These calculated values have been blurred a little, so none is exact.

Next is K_i diffusion in bulk 2H-tungsten disulphide (q=+1) (remark: r2SCAN's barrier changed by -0.36 eV from the smaller supercell to the larger, so it may not be converged in the cell's size), where approximate r2SCAN puts the migration barrier (within the (0 0 1) plane) at 1.29 eV.
If approximate r2SCAN is used for Mn migration by the vacancy mechanism in Ti (P63/mmc, hcp, on Ti's site, paired with a vacancy of Ti), the resulting migration barrier (within the (0 0 1) plane) is 1.09 eV.
What does approximate r2SCAN give for the migration barrier (within the (0 0 1) plane) of Sn_i diffusion in bulk 2H-molybdenum disulphide (q=0, unpaired electrons: 2) (remark: r2SCAN's barrier changed by -0.24 eV from the smaller supercell to the larger, so it may not be converged in the cell's size; In r2SCAN, at the lowest form, 2.0 electrons are in levels that lie above the host's conduction edge or under 0.15 eV below it, so they may be the host's, and the defect may not hold this charge there; In r2SCAN, at the highest saddle, 1.0 electrons are in levels that lie above the host's conduction edge or under 0.15 eV below it, so they may be the host's, and the defect may not hold this charge there; If the spin changes on the way, to 0 unpaired electrons, the barrier in r2SCAN could be as low as 0.82 eV)? 0.89 eV.
Our approximate HSE06 estimate of the migration barrier (along [0 0 1]) for B migration by the interstitial mechanism in HfSiO4 (I41/amd, zircon-type, charge +3) is about 0.61 eV.
The migration barrier (along [0 0 1]) for interstitial vanadium diffusion in rutile germania (q=+2, unpaired electrons: 3), according to approximate r2SCAN, is about 1.45 eV.
Method: approximate r2SCAN; property: migration barrier (along [1 1 0]); structure: B_i diffusion in C54 titanium disilicide; value: about 1.66 eV.
For W_i diffusion in bixbyite indium(III) oxide (q=+4) (remark: In r2SCAN a form with the displaced host atom further from the guest, or the host further rearranged, lies up to 1.2 eV below the lowest compact form; If the spin changes on the way, to 2 unpaired electrons, the barrier in r2SCAN could be as low as 1.58 eV; If the spin changes on the way, to 2 unpaired electrons, the barrier in HSE06 could be as low as 1.50 eV), we find the approximate HSE06 migration barrier (in all three dimensions) to be about 2.27 eV.
Q: What is the approximate HSE06 migration barrier (along [0 0 1]) for Ru_i diffusion in zircon-type ZrSiO4 (q=+2) (remark: At the highest saddle the closed shell isn't the lowest electronic state; If the spin changes on the way, to 2 unpaired electrons, the barrier in r2SCAN could be as low as 1.82 eV; If the spin changes on the way, to 2 unpaired electrons, the barrier in HSE06 could be as low as 1.93 eV)? A: 1.84 eV.
System: He_i diffusion in α-quartz germania (q=0); functional: approximate r2SCAN; migration barrier (along [0 0 1]): 0.28 eV.
Note on Zr_i diffusion in zinc-blende boron nitride (q=+2): migration barrier (in all three dimensions) with approximate HSE06 is about 4.2 eV.
This section concerns Na_i diffusion in rhombohedral lithium tantalate (q=+1), whose migration barrier (in all three dimensions) in approximate r2SCAN is about 2.44 eV.
